Estimated by a model fitted to DFT

[ML-estimated r²SCAN+rVV10] Im-3m Cs(100) on Pm-3m LaMg(100): interface separation energy = 0.42 J/m^2